Machine-learning estimates, not calculations

At the estimated r²SCAN+rVV10 level, MoTe2(001) [P21/m] on BaAg5(10-10) [P6/mmm] shows a W_sep of 1.11 J/m^2. According to estimated r²SCAN+rVV10, CoPt(001) [P4/mmm] on Zr3Te(100) [I-4] has a W_sep of 3.86 J/m^2. At the estimated r²SCAN+rVV10 level, P6/mmm ZrB2(0001) on F-43m BeS(110) (remark: this method failed a lab check: work of separation) shows a W_sep of 2.18 J/m^2. At the estimated r²SCAN+rVV10 level, ScB12(100) [Fm-3m] on VIr3(100) [Pm-3m] shows a W_sep of 6.01 J/m^2. At the estimated r²SCAN+rVV10 level, FeSn(10-10) [P6/mmm] on Si(100) [Fd-3m] (remark: this method failed a lab check: work of separation) shows a W_sep of 2.12 J/m^2. At the estimated r²SCAN+rVV10 level, CuAl(001) [C2/m] on BaMoO3(100) [Pm-3m] shows a W_sep of 2.68 J/m^2. At the estimated r²SCAN+rVV10 level, Nb(110) [Im-3m] on W2C(111) [Pbcn] shows a W_sep of 4.7 J/m^2. At the estimated r²SCAN+rVV10 level, PtP2(100) [Pa-3] on MgGeAs2(100) [I-42d] shows a W_sep of 1.54 J/m^2. At the estimated r²SCAN+rVV10 level, CoCr2O4(100) [Fd-3m] on HfO2(001) [P42/nmc] shows a W_sep of 2.38 J/m^2. According to estimated r²SCAN+rVV10, SnO2(100) [P42/mnm] on KTaO3(110) [Pm-3m] has a W_sep of 1.43 J/m^2. At the estimated r²SCAN+rVV10 level, MoGe2(101) [Pnma] on Pt2Ge(10-10) [P-62m] shows a W_sep of 3.14 J/m^2. According to estimated r²SCAN+rVV10, Pm-3n Nb3Sn(100) on Pm-3m TiIr3(100) has a W_sep of 5.56 J/m^2.